Crystal; Theory; Remark; Change in threshold voltage [V]
amorphous SiO2/HfO2 with a mixed-oxide dipole layer (50% Rb, 50% Lu, 10.9×10¹⁴ cations/cm²); ML-r²SCAN; "a learned potential made the glass; this method failed a lab check; the HfO2 is largely crystalline"; -1.144